These calculated values have been blurred a little, so none is exact

approximate HSE06 predicts that a nearest-neighbor pair of the Ga vacancy and Zn in place of one Ga atom in wurtzite GaN (remark: Zn_Ga–v_Ga(0) can rearrange into a lower defect; the host may rearrange around Zn_Ga–v_Ga(0); Zn_Ga–v_Ga can rearrange into a lower defect) has a E_B (neutral) of 1.56 eV.

approximate HSE06 predicts that a complex of Al at a Ti site and a F atom occupying an O site in tetragonal SrTiO3 (remark: sensitive to the host's soft mode; the perfect host can distort, which the reference lacks) has a complex binding energy with E_F at the conduction band's bottom of -0.39 eV.

approximate HSE06 predicts that substitutional fluorine on the oxygen sublattice next to nitrogen on the oxygen site in hexagonal La2O3 (remark: the host may rearrange around F_O–N_O(+6); F_O–N_O(+6) may not be converged; the host may rearrange around N_O(+5); N_O(+5) may not be converged) has a binding energy (positive if they attract) (F_O(+1) + N_O(+5) → F_O–N_O(+6)) of -0.6 eV.

approximate HSE06 predicts that an interstitial H atom in the first coordination shell of Ca substituting for Y in cubic Y2O3 has a binding energy (positive if they attract) (Ca_Y(0) + H_i(+1) → Ca_Y–H_i(+1)) of 0.27 eV.

approximate HSE06 predicts that Na at an interstitial site immediately neighbouring the N_O substitutional defect in α-quartz SiO2 (P3221) has an energy released by the reaction N_O(-1) + Na_i(+1) → N_O–Na_i(0) of 1.88 eV.

approximate HSE06 gives an oxygen vacancy beside magnesium substituting for hafnium in Hf0.5Zr0.5O2 in hafnia's polar orthorhombic form, with Hf and Zr in alternate (001) planes a Fermi-level-dependent binding energy at mid-gap of 1.57 eV.

approximate HSE06 gives F on O's site next to N on O's site in cubic In2O3 a fixed-charge binding energy (q = 0) of 0.53 eV.

approximate HSE06 gives the 1NN complex of Ti occupying one Zr site with the Sr_Zr substitutional defect in monoclinic ZrO2 an energy lowering upon pairing, Sr_Zr(-2) + Ti_Zr(-1) → Sr_Zr–Ti_Zr(-3) of -0.1 eV.

approximate HSE06 gives La replacing a Ca atom paired with a missing Ca atom in fluorite CaF2 (remark: the host may rearrange around v_Ca(0)) a binding energy for all-neutral constituents of 7.79 eV.

approximate HSE06 predicts that F on O's site next to Sc on Hf's site in polar orthorhombic HfO2 has a binding energy (positive if they attract) (Fermi level at mid-gap) of 0.41 eV.

approximate HSE06 gives the C_Si-F_i complex in diamond cubic Si (Fd-3m) a neutral complex dissociation energy of 0.56 eV.

approximate HSE06 predicts that a complex of a C_O substitution and Zn substituting for Al in α-Al2O3 (R-3c) has a charge-conserving binding energy for C_O(0) + Zn_Al(-1) → C_O–Zn_Al(-1) of 0.92 eV.

approximate HSE06 gives a complex of As in place of one Ge atom and a H atom at an interstitial site in rutile GeO2 an equilibrium binding energy at mid-gap of -0.37 eV.

approximate HSE06 predicts that a F interstitial beside substitutional Al on the Ge sublattice in diamond-cubic Ge has a neutral complex dissociation energy of 1.86 eV.

approximate HSE06 predicts that Y at a Sn site paired with substitutional Y on the Sn sublattice in alpha-SnO has a stabilization energy of the pair in Y_Sn(+1) + Y_Sn(+1) → Y_Sn–Y_Sn(+2) of 0.3 eV.

approximate HSE06 gives N on Se's site next to a vacancy of Se in 2H-WSe2 an energy lowering upon pairing, N_Se(0) + v_Se(0) → N_Se–v_Se(0) of 0.55 eV.

approximate HSE06 gives Si at a site normally held by Ga immediately neighbouring the Si-on-Ga substitution in InGaZnO4 (P2/m) (an ordered alloy) a binding energy (positive if they attract) (Si_Ga(+1) + Si_Ga(+1) → Si_Ga–Si_Ga(+2)) of 0.03 eV.

approximate HSE06 gives a nearest-neighbor pair of lithium replacing a gallium atom and a carbon atom occupying an oxygen site in beta-Ga2O3 (C2/m) (remark: C_O–Li_Ga(+4) has rearranged away from the named sites) a reaction energy gain for C_O(+4) + Li_Ga(0) → C_O–Li_Ga(+4) of 6.86 eV.

approximate HSE06 gives a Ga_Zn substitution paired with a vacant Zn site in wurtzite ZnO (P63mc) a pair binding energy (Ga_Zn(+1) + v_Zn(-1) → Ga_Zn–v_Zn(0)) of 0.63 eV.

approximate HSE06 predicts that C substituting for N paired with O replacing a N atom in cubic BN has an association energy for C_N(0) + O_N(+1) → C_N–O_N(+1) of 0.37 eV.

approximate HSE06 gives the C_N-Mg_Al complex in wurtzite AlN (P63mc) a binding energy (positive if they attract) (C_N(-1) + Mg_Al(-1) → C_N–Mg_Al(-2)) of -0.59 eV.

approximate HSE06 gives C on As's site next to S on As's site in zinc-blende GaAs (F-43m) a binding energy (positive if they attract) (Fermi level at mid-gap) of 0.24 eV.

approximate HSE06 predicts that substitutional Ti on the Hf site with N at a site normally held by O as its nearest neighbour in HfSiO4 (I41/amd) has a pair binding energy at total charge 0 of 0.23 eV.

approximate HSE06 gives a nearest-neighbor pair of Ti at a Si site and Ga at a Si site in 4H-SiC a complex binding energy for total charge 0 of -0.03 eV.

approximate HSE06 gives P in place of one Te atom paired with P at a Te site in cubic ZnTe a complex binding energy for total charge +1 of -0.37 eV.

approximate HSE06 predicts that the B_Be-B_Be complex in wurtzite BeO (remark: the host may rearrange around B_Be–B_Be(-4); B_Be–B_Be(-4) may not be converged) has a fixed-charge binding energy (q = -4) of 2.77 eV.

approximate HSE06 gives a complex of a missing Sb atom and a H interstitial in zinc-blende GaSb (remark: v_Sb–H_i(-1) can rearrange into a lower defect; v_Sb–H_i can rearrange into a lower defect; v_Sb can rearrange into a lower defect; the host may rearrange around H_i(-1)) a stabilization energy of the pair in v_Sb(0) + H_i(-1) → v_Sb–H_i(-1) of 1.14 eV.

approximate HSE06 gives one Hf atom in place of a host Al atom and Sr occupying one La site side by side in rhombohedral LaAlO3 a binding energy (positive if they attract) (Fermi level at mid-gap) of 0.39 eV.

approximate HSE06 gives an interstitial H atom and the H_i defect on neighbouring sites in sinoite (Si2N2O) a binding energy (positive if they attract) (between neutral defects) of 4.19 eV.

approximate HSE06 gives one O atom in place of a host As atom as a nearest neighbour of the Be-on-Al substitution in zinc-blende AlAs a binding energy (positive if they attract) (between neutral defects) of 2.65 eV.

approximate HSE06 predicts that an O_N substitution next to a phosphorus atom occupying a silicon site in β-Si3N4 (remark: the host may rearrange around O_N(-1)) has a reaction energy gain for O_N(-1) + P_Si(+1) → O_N–P_Si(0) of 3.16 eV.

approximate HSE06 gives an extra C atom between lattice sites in the first coordination shell of Mg at a site normally held by C in diamond (remark: Mg_C–C_i(+2) has rearranged away from the named sites) an energy gain upon Mg_C(+1) + C_i(+1) → Mg_C–C_i(+2) of 8.03 eV.